Estimates, from a fitted model

# ML-estimated forbidden gap [eV]; ML-estimated volume per atom [Å³]
B4Mg7Se13 2.8, 22.4
Eu4O4S4Ti 1.2, 17.55
InO2Rb 3.6, 15.44
GdMgOP 2.3, 17.51
CsPb0.53Sn0.47I3 1.3, 46.5
O6STe4 2.8, 17.83
In0.92Ga0.08As 0.48, 27.5
Sr2.88Ba0.12Se3ClO8 4.5, 16.70
Mg0.94Ba0.06V2O6 2.4, 12.14
K0.95Na0.05MgP (space group P4/nmm, #129) 1.9, 25.0
Na2Nd2GeS5.95Se0.05 (space group Cc, #9) 2.9, 23.7
La2O10W2Zn 3.8, 12.93
As0.2Sb0.8S2 (space group C2/m, #12) 1.6, 23.8
Gd3O4 5.1, 15.37
Dy4HgS6Te3Zr 1.3, 26.3
Cl13Co3K6NZr 3.0, 25.4
Dy0.72Lu0.28Al3B4O12 (space group R32, #155) 7.1, 9.02
B2BaLi4O6 6.4, 10.71
Se3SrZr 1.2, 25.8
I6OsRb2 1.2, 39.5
As4Bi2GeRb2 (space group P-1, #2) 0.64, 31.5
K3Ta3(GaO6)2 4.2, 13.97
Pr8.94Ce0.06Se6O7.5 2.4, 20.7
Li1.9Na0.1O 6.8, 8.55